Machine-learning estimates, not calculations

[ML-predicted r²SCAN+rVV10] Lu(10-11) deposited on TaSi2(0001): work of separation = 3.32 J/m²
[ML-predicted r²SCAN+rVV10] Si2N2O(100) deposited on BaSiN2(010): work of separation = 1.13 J/m²
[ML-predicted r²SCAN+rVV10] VN(100) deposited on PtCoO2(01-12): work of separation = 1.69 J/m²
[ML-predicted r²SCAN+rVV10] Pt3Sn(111)/Ta-terminated Ta2N(10−11) (ε-Fe2N structure) interface (remark: this method has passed no lab check, and failed one on pairs that react): work of separation = 4.72 J/m²